These calculated values have been blurred a little, so none is exact.

Question: For a hexagonal ruthenium(0001)/cubic ruthenium monosilicide (110) Schottky contact (remark: this method failed a lab check: a barrier's change between two metals on one substrate), what is the φ_Bn in approximate r2SCAN+rVV10 with HSE06 band edges? Answer: 0.70 eV.
The association energy (> 0 is attractive) for E_F at midgap that approximate HSE06 assigns to an In–Li defect pair (In(Ga)–Li(i)) in wurtzite GaN is about -0.50 eV.
Going by approximate r2SCAN, the lowest site segregation energy ΔE_seg for the W(Sr) alloy at 850 K should be -3.37 eV.
In this work, the upper bound on the 3D migration barrier for As diffusing interstitially in CaF2 (#225, fluorite-type, charge state -1) at the approximate r2SCAN level is 0.01 eV.
Approximate r2SCAN work per unit area to separate the interface without relaxation for a-ZrO2 with a crystalline MoVN2 metal gate, interfacial oxygen 2 nm⁻² (remark: a learned potential made the glass): about 3.61 J m⁻².
With exchange and correlation described by approximate r2SCAN+rVV10 with HSE06 band edges, the φ_Bn for indium(101) on a zinc blende-structured silicon carbide (110) substrate is about 0.9 eV.
Method: approximate r2SCAN; property: energy to transfer the dopant from the Si0.5Ge0.5 interior to the interface; structure: an interfacial Be_Ge or Be_Si defect in the Si0.5Ge0.5/Si(111) heterostructure (0.65×10¹⁴ per cm²) (remark: the alloy is an ordered stand-in); value: about 0.12 eV.
The entry for Mo on In's site next to Sn on In's site in bixbyite In2O3 (Ia-3) records the approximate HSE06 association energy (> 0 is attractive) for neutral pair from neutral constituents as about -0.64 eV.
[approximate r2SCAN] The energy barrier for migration within the (0 0 1) plane for La diffusing interstitially in S2W (#194, bulk 2H, charge state +3) (remark: r2SCAN's barrier changed by -0.44 eV from the smaller supercell to the larger, so it may not be converged in the cell's size) is about 1.65 eV.
Modelling a P–Sb defect pair (P(Ge)–Sb(Si)) in zinc-blende Si0.5Ge0.5 (an ordered alloy) (remark: P_Ge–Sb_Si(+2) can rearrange into a lower defect) with approximate r2SCAN, one finds that the (+2/+1) CTL above the VBM is about 0.37 eV.
Going by approximate r2SCAN, the energy difference ΔE for Si-site substitution in the first Si0.5Ge0.5 atomic layer, measured from the main interface site for N in place of Ge or Si at the interface of Si0.5Ge0.5 on Si(001) (1.69×10¹⁴ per cm²) (remark: another sort of site lies lower; the alloy is an ordered stand-in) should be about 0.0 eV.
Result for Ca on Ga's site next to Si on Ga's site in wurtzite GaN (P63mc), approximate HSE06 level, association energy (> 0 is attractive) for neutral pair from neutral constituents: 3.4 eV.
For migration of the Ti(Ta)–V(Ta) pair in Ta (#229, bcc), approximate r2SCAN gives the monovacancy formation energy as about 3.01 eV.
This section concerns the InxGa1−xAs (x = 0.8125)/Al0.375Ga0.625As0.1875Sb0.8125 heterojunction (substrate: InAs(110)), whose VBM of the first layer relative to the second layer in approximate HSE06 with spin–orbit coupling is about -0.5 eV.
Approximate r2SCAN with HSE06 band edges | the tin/gallium arsenide (001) interface (remark: this method failed a lab check: a barrier's change between two contacts on one III–V crystal; this method failed a lab check: a barrier's change between two nitrides or other such compounds on Si or Ge) | φ_Bp | 0.35 eV
For a-ZrO2 with a crystalline TaYN2 metal gate (remark: a learned potential made the glass), the work per unit area to separate the interface without relaxation at the approximate r2SCAN level of theory is 2.52 J m⁻².
Modelling Cmcm HfSi2(001) on F-43m ScPdSb(110) (remark: this method failed a lab check: a barrier's change between two metals on one substrate) with approximate r2SCAN+rVV10 with HSE06 band edges, one finds that the φ_Bp is -0.03 eV.
The short answer is that the approximate r2SCAN+rVV10 with HSE06 band edges VBM of the film relative to the substrate for the cubic gallium phosphide (111)B/rhombohedral indium monoselenide (0001) heterojunction is -0.07 eV.
